Estimates, from a fitted model

For each compound: ML-estimated band gap [eV]; ML-estimated modulus of compression [gigapascals]; ML-estimated highest phonon frequency [cm-1]; ML-estimated shear modulus [GPa]
Gd$_{9}$Mo$_{3}$N$_{2}$Cl$_{9}$O$_{21}$: 3.00 78 1003 32
Ba1.9Sr0.1InTaO6: 4.16 155 803 90
Sr10Si3Au2O7: 1.05 63 541 34
Cs0.25K0.75VF6: 3.57 12.1 761 7.8
RbTb$_{2}$AgSe$_{4}$: 1.75 46.8 189 24
Rb$_{2}$CdBr$_{4}$: 4.14 13.7 174 6.4
Ce$_{0.8}$Nd$_{0.2}$N: 0.93 137 483 71
Li2B4H20O17: 6.98 29.0 3684 17
Ca$_{3}$Si$_{0.75}$Sn$_{0.25}$O: 0.78 67 391 46
Na$_{0.5}$GePb$_{1.225}$Ba$_{0.525}$S$_{4}$: 2.23 32.5 427 16
EuAg$_{2}$SnS$_{4}$: 1.87 42.2 343 17
Li$_{2}$GePbSe$_{4}$: 1.67 37.5 356 16
Pr$_{7}$VO$_{13}$: 3.08 129 691 55
Lu$_{3}$Si$_{6}$N$_{11}$: 4.34 185 1090 110
ISeTb: 2.78 24.0 200 14
Mn2Cu3Ag6O10: 1.21 109 634 29
orthorhombic K2MoTiO6 (Pnma): 2.77 81 913 47
DyGa0.98Rh0.02O3: 4.54 196 692 90
Ni$_{0.08}$Au$_{1.92}$O$_{3}$: 1.75 103 665 41
In0.1Ga0.9As: 1.26 72 270 43
ZnO$_{0.8}$Cl$_{0.2}$P$_{0.06}$: 3.36 94 668 32
ScYGa$_{2}$O$_{6}$: 4.84 170 734 76
CoSbNO: 1.46 74 794 36
Pb$_{2}$Ti$_{0.6}$Pt$_{0.4}$O$_{4}$: 2.27 69 745 31
CsTi$_{0.57}$Mo$_{1.43}$O$_{6}$: 3.12 34.7 974 20
TeBr$_{2}$: 1.91 13.2 221 7.5
ScV$_{2}$YO$_{8}$: 3.51 145 914 52
SiAg$_{2}$As$_{2}$: 0.75 71 379 24
Nb$_{2}$Co$_{7}$Ag$_{3}$S$_{3}$O$_{12}$: 1.64 115 770 43
KCeTeSe: 2.13 31.9 180 16
In$_{8}$Cu$_{3}$SI$_{2}$O$_{23}$: 2.57 95 934 37
FeTm2Se4: 1.25 63 236 26